Throughout this document, values are a machine-learned model's estimates of what the named functional would produce, not calculations or measurements. Some random noise has been added.

The short answer is that the ML-r2SCAN meta-GGA interface segregation energy for the IrSn2 (relaxed from COD 9009019)/Si(110) heterointerface hosting interstitial B (remark: an idealized interface) is -3.17 eV.
Note on S on the Si sublattice placed at the Pd3Sn-on-SiGe(110) interface (remark: an idealized interface): energy of segregation (dopant at the optimal interface site minus dopant in the semiconductor) with ML-r2SCAN meta-GGA is -1.9 eV.
For the 1NN complex of the Ti-on-Mo substitution with the Zn adatom in single-layer MoSe2, ML-HSE06 hybrid DFT gives the defect binding energy (pair and separate parts all uncharged, positive means bound) as 1.8 eV.
Q: What is the ML-HSE06 hybrid DFT association energy (neutral pair from neutral constituents, energy released on pairing) for an interstitial silver atom neighboring antimony substituting for germanium (Ag(i)–Sb(Ge)) in zinc-blende SiGe (an ordered alloy)? A: 0.0 eV.
The Eb (> 0 is attractive) for neutral defects obtained with ML-HSE06 hybrid DFT for an Al_Si-Cᵢ pair in zinc-blende GeSi (an ordered alloy) is 0.80 eV.
[ML-HSE06 hybrid DFT] The E_b (positive means attraction) for neutral defects for Ba on C's site next to interstitial Cl in C (Fd-3m) is 2.6 eV.
At the ML-HSE06 hybrid DFT level, the binding energy (neutral pair from neutral constituents, > 0 is attractive) for the Ag_{i}–Zn_{Ge} complex in zinc-blende Si0.5Ge0.5 (atomically ordered alloy) is about 1.6 eV.
The short answer is that the ML-HSE06 hybrid DFT binding energy Eb (neutral pair from neutral constituents, positive = bound) for an interstitial Ni atom paired with an interstitial Cr atom (Ni_i–Cr_i) in C-type Sc2O3 is about 1.10 eV.
We report the ML-HSE06 hybrid DFT E$_b$ for neutral defects (energy released on pairing) for the complex formed by a zinc-site vacancy and an interstitial sodium atom in ZnTe as 3.1 eV.
Within the ML-HSE06 hybrid DFT approximation, the binding energy (positive if bound) for neutral defects for interstitial Co next to interstitial Na in wurtzite ZnO (P63mc) takes the value 1.2 eV.
Within ML-r2SCAN meta-GGA, the relaxed separation energy per unit area for TiC(001) covered first with Cl impurities at 1.1e15 cm⁻² and then with Pt3Sn(111) (remark: not checked against measurements) comes to 0.2 J/m².
